Estimates for ideal, clean interfaces

I4/mmm Rb2HgO2(101) on P-3m1 CaMg2Bi2(0001)
functional: ML-r²SCAN+rVV10
work of separation per unit area: 0.8 J/m²

F-43m CdS(110) on I4/mmm Nd2O2Te(103)
functional: ML-r²SCAN+rVV10
work of separation per unit area: 0.7 J/m²

orthorhombic NiSi(111)/cubic Si(111) interface
functional: ML-r²SCAN+rVV10
remark: this method failed a lab check: work of separation
work of separation per unit area: 3.1 J/m²

hexagonal Hf₅Al₃N(10-11)/tetragonal BaTiO₃(210) interface
functional: ML-r²SCAN+rVV10
remark: this method failed a lab check: work of separation
work of separation per unit area: 2.6 J/m²